# Estimates from a network trained on simulations for possibly hypothetical materials (not first-principles results)

At the ML-r2SCAN, of the electrons alone, at long wavelengths level, monoclinic InFe$_{2}$AlO$_{6}$ [Cm] shows an optical index n of 2.20.